Estimates, from a fitted model

Each compound, then its ML-estimated energy gap [eV]
EuMg1.96Se0.04Bi2 | 0.29
RbSmGeO4 | 5.2
V$_{0.08}$Mo$_6$Pb$_{0.92}$Cl$_{14}$ | 2.1
Ba0.4Sr0.6GeF6 | 8.5
ScNi$_{0.8}$Pt$_{0.2}$Sb | 0.24
Sr2MgWS6 | 1.7
LuSe$_3$Yb | 1.5
Sr$_{0.3}$Ba$_{0.7}$SnO$_3$ (Pm$\bar{3}$m) | 3.5
Al$_2$EuMgTe$_5$ | 1.8
BaIO$_2$Sb (I4/mmm) | 3.3
LuMn$_{0.92}$Co$_{0.08}$O$_3$ | 1.3
CuSSrV (P4/nmm) | 0.71
Na$_{0.75}$K$_{0.25}$BiP$_2$Se$_6$ | 1.5
MgO$_6$Sm$_2$Ti | 3.8
Ge$_{0.06}$Te$_{0.02}$Pb$_{0.98}$Se$_{0.94}$ | 0.25
Ga2PtCl8 | 2.9
Ag3As0.33Sb0.67S3 | 1.9
Dy$_4$Se$_{1.8}$Te$_{1.2}$S$_4$ | 1.6
Bi2Br3In2O9Pr3 | 2.7
RbInSe3O8 | 4.5
Au$_2$ClInS$_4$ | 1.6
Ca$_2$O$_4$Zr | 5.7
Rb$_3$Al$_2$P$_{0.9}$As$_{2.1}$O$_{12}$ | 5.5
AgGaSnTe$_4$ | 0.8